Calculated results with some random noise added

approximate HSE06 gives a nearest-neighbor pair of Mg substituting for Si and a B atom occupying a C site in 4H-SiC in P63mc (remark: B_C–Mg_Si(+3) can rearrange into a lower defect; B_C–Mg_Si can rearrange into a lower defect) a binding energy (positive if they attract) (B_C(+1) + Mg_Si(+1) + h⁺ → B_C–Mg_Si(+3)) of 3.04 eV.

approximate HSE06 gives C on O's site next to F on O's site in baddeleyite (ZrO2) (remark: the host may rearrange around C_O(+4)) a binding energy of the complex formed via C_O(+4) + F_O(+1) → C_O–F_O(+5) of -0.16 eV.

approximate HSE06 gives Si on Ga's site next to a vacancy of Ga in β-Ga2O3 (remark: Si_Ga–v_Ga(+2) can rearrange into a lower defect; the host may rearrange around Si_Ga–v_Ga(+2); Si_Ga–v_Ga can rearrange into a lower defect; v_Ga(+2) can rearrange into a lower defect; the host may rearrange around v_Ga(+2); v_Ga can rearrange into a lower defect) a Fermi-level-dependent binding energy at the host's own trapped hole's level of -0.36 eV.

approximate HSE06 gives the W-on-Hf substitution adjacent to the Lu-on-Hf substitution in baddeleyite-type HfO2 a complex binding energy for total charge 0 of 0.35 eV.

approximate HSE06 predicts that O occupying one N site and the Si vacancy on neighbouring sites in β-Si3N4 in P63/m (remark: the host may rearrange around O_N–v_Si(0); O_N–v_Si can rearrange into a lower defect; the host may rearrange around O_N(0); v_Si can rearrange into a lower defect) has a binding energy with pair and constituents neutral of 6.21 eV.

approximate HSE06 gives substitutional tin on the silicon sublattice beside a sulfur atom occupying a silicon site in Si-I a binding energy of the neutral pair of 0.83 eV.

approximate HSE06 gives a complex of B substituting for Ga and Cd in place of one Ga atom in wurtzite GaN a binding energy (Fermi level at the valence band's top) of 0.27 eV.

approximate HSE06 gives the P_C-S_C pair in C in Fd-3m a fixed-charge binding energy (q = -1) of 1.65 eV.

approximate HSE06 predicts that S on O's site next to interstitial O in alpha-quartz SiO2 in P3221 has an energy released by the reaction S_O(+1) + O_i(0) → S_O–O_i(+1) of 3.37 eV.

approximate HSE06 gives the Al_Zr-C_O pair in HfZrO4 in Pc (an ordered alloy) (remark: the host may rearrange around C_O(+4)) a binding energy (attraction positive) for Al_Zr(-1) + C_O(+4) → Al_Zr–C_O(+3) of 2.59 eV.

approximate HSE06 gives S on P's site next to a vacancy of P in zinc-blende InP (remark: the host may rearrange around S_P–v_P(0)) a Fermi-level-dependent binding energy at the conduction band's bottom of 0.32 eV.

approximate HSE06 gives a nearest-neighbor pair of a vacancy on the In site and Ga replacing a Zn atom in crystalline InGaZnO4, with Ga and Zn ordered in rows (remark: Ga_Zn–v_In(0) can rearrange into a lower defect; Ga_Zn–v_In can rearrange into a lower defect; the host may rearrange around v_In(0)) a neutral complex dissociation energy of 1.72 eV.